Estimates from a network trained on simulations (not first-principles results).

Calculations on a-As13Sb15Se46Si5Te21 with ML-r2SCAN+D3 (remark: a learned potential made the glass) yield a formation energy E_f of -0.09 eV per atom.
Calculations on a-Ge32S43Si25 with ML-r2SCAN+D3 (remark: a learned potential made the glass) yield a formation energy E_f of -0.24 eV per atom.